Surrogate-model predictions

| compound | space group | case | functional | remark | result |
|---|---|---|---|---|---|
| bulk 2H-MoS2 | - | Be_i-Mo_i complex | ML-predicted HSE06 | shallow levels aren't counted | +1/0 level relative to the VBM 1.18 eV |
| InGaZnO4 | P2/m | nearest-neighbor pair of a vacant Ga site and a B atom occupying a Zn site, an ordered alloy | estimated HSE06 | shallow levels aren't counted | +2/+1 level relative to the VBM 0.04 eV |
| tetragonal SrTiO3 | - | complex of iron on the titanium site and substitutional silicon on the strontium sublattice | surrogate HSE06 | shallow levels aren't counted | thermodynamic charge transition level (+4/+3) from the valence band 0.34 eV |
| monoclinic HfO2 | - | Li occupying one Hf site adjacent to the Cu interstitial | surrogate HSE06 | shallow levels aren't counted | transition level above valence band (+1/0) 0.85 eV |
| zinc-blende BAs | - | Na_B-Zn_B complex | ML-HSE06 | shallow levels aren't counted | thermodynamic charge transition level (-2/-3) from the valence band 1.63 eV |
| hexagonal La2O3 | - | I in place of one O atom paired with Y in place of one La atom | surrogate HSE06 | shallow levels aren't counted | transition level above valence band (+7/+5) 0.09 eV |
| 4H-SiC | P63mc | nearest-neighbour configuration of a single O atom replacing Si and the Cl_C substitutional defect | estimated HSE06 | shallow levels aren't counted | transition level above valence band (+1/0) 2.4 eV |
| zinc-blende SiGe | F-43m | As on Si's site next to vanadium (V, which isn't a vacancy) on Ge's site, an ordered alloy | ML-predicted DFT-HSE06 | shallow levels aren't counted | ε(2+/0) − E_v 0.08 eV |
| α-quartz SiO2 | - | complex of one Mg atom in place of a host Si atom and the Be_i defect at nearest-neighbour separation | ML-predicted HSE06 | shallow levels aren't counted | ε(+2/+1) referenced to the valence band edge 0.41 eV |
| bixbyite In2O3 | Ia-3 | Mo atom occupying an In site next to Sc in place of one In atom | ML-predicted HSE06 | shallow levels aren't counted | position of the +2/+1 level above the VBM 2.39 eV |
| rhombohedral perovskite LaAlO3 | - | Ag at a site normally held by Al directly beside the Sr_Al substitutional defect | ML-HSE06 | shallow levels aren't counted | -2/-3 charge-state transition energy above the VBM 1.68 eV |
| wurtzite AlN | - | complex of P replacing a N atom and Sb at an Al site | ML-estimated HSE06 | shallow levels aren't counted | ε(0/-1) referenced to the valence band edge 5.27 eV |
| zinc-blende InP | F-43m | nearest-neighbor pair of an extra, interstitial P atom and Zn on the In site | surrogate HSE06 | shallow levels aren't counted | transition level above valence band (+2/0) 0.65 eV |
| zinc-blende ZnSe | F-43m | Mn_Zn-V_Zn complex | ML-estimated HSE06 | shallow levels aren't counted | energy of the +1/0 transition above the valence band top 0.23 eV |
| α-Al2O3 | - | Zn occupying one Al site and Na at an interstitial site on neighbouring sites | ML-HSE06 | shallow levels aren't counted | (+2/+1) level measured from the valence band maximum 0.21 eV |
| HfZrO4 | Pc | Re substituting for Hf directly beside an empty Zr lattice site, an ordered alloy | ML-estimated HSE06 | shallow levels aren't counted | transition level above valence band (-6/-7) 5.47 eV |
| monoclinic ZrO2 | - | nearest-neighbor pair of substitutional zinc on the zirconium sublattice and aluminum on the zirconium site | ML-HSE06 | shallow levels aren't counted | (-1/-3) level measured from the valence band maximum 1.79 eV |
| zinc-blende GaSb | - | As substituting for Ga paired with Y in place of one Ga atom | ML-predicted HSE06 | shallow levels aren't counted | +1/0 thermodynamic level (from VBM) 0.35 eV |
| anatase TiO2 | I41/amd | Se_O substitution paired with Sr in place of one Ti atom | ML-predicted HSE06 | shallow levels aren't counted | E(0/-2) − E_VBM 2.2 eV |
| wurtzite ZnO | P63mc | F_O-C_i complex | surrogate HSE06 | shallow levels aren't counted | ε(+2/+1) above the valence band maximum 1.04 eV |
| cubic Y2O3 | Ia-3 | Si substituting for O and a single Nb atom replacing Y on neighbouring sites | surrogate HSE06 | shallow levels aren't counted | transition level above valence band (0/-1) 4.25 eV |
| cubic Sc2O3 | - | C_O-Re_Sc complex | ML-predicted HSE06 | shallow levels aren't counted | energy of the +8/+6 transition above the valence band top 1.59 eV |
| rutile GeO2 | - | fluorine interstitial beside tantalum substituting for germanium | ML-estimated HSE06 | shallow levels aren't counted | ε(+1/0) above the valence band maximum 0.65 eV |
| HfSiO4 | I41/amd | K atom occupying a Si site next to a W atom occupying a Hf site | ML-estimated HSE06 | shallow levels aren't counted | transition level above valence band (-4/-6) 6.99 eV |
| C | Fd-3m | first-neighbour pair formed by B occupying one C site and the C monovacancy | ML-estimated HSE06 | shallow levels aren't counted | ε(-1/-2) above the valence band maximum 3.28 eV |
| monoclinic Ga2O3 | - | interstitial oxygen beside arsenic at an oxygen site | surrogate HSE06 | shallow levels aren't counted | +1/-1 ionization level above the VBM 3.04 eV |
| MgO | Fm-3m | complex of Al occupying one Mg site and the F interstitial at nearest-neighbour separation | estimated HSE06 | shallow levels aren't counted | +2/+1 level relative to the VBM 0.23 eV |
| h-BN | P63/mmc | complex of Cl replacing a N atom and the N vacancy | surrogate HSE06 | shallow levels aren't counted | ε(+3/+2) above the valence band maximum 0.98 eV |
| beta-Si3N4 | - | nearest-neighbour pair of interstitial Li and one Li atom in place of a host Si atom | ML-HSE06 | shallow levels aren't counted | 0/-1 level relative to the VBM 1.24 eV |
| wurtzite GaN | - | complex of silver substituting for gallium and boron substituting for gallium | ML-HSE06 | shallow levels aren't counted | energy of the -1/-2 transition above the valence band top 1.75 eV |
| bulk 2H-WSe2 | - | Mn_W-Re_W pair | ML-HSE06 | shallow levels aren't counted | thermodynamic +2/+1 level above the valence band 0.02 eV |
| zinc-blende GaAs | - | interstitial H atom and one Be atom in place of a host Ga atom side by side | estimated HSE06 | shallow levels aren't counted | transition level for 0/-2 relative to the VBM 1.34 eV |